interface of Cd0.3125Zn0.6875Se with Al0.5In0.5P, coherently strained to (001)-oriented GaAs; ML-HSE06+SOC (remark: this method failed a lab check); CBO (In0.5Al0.5P relative to Zn0.6875Cd0.3125Se) 0.4 eV
Sr4AlInSb2Pd12 in #166; ML-r2SCAN; plasma frequency 2.8 eV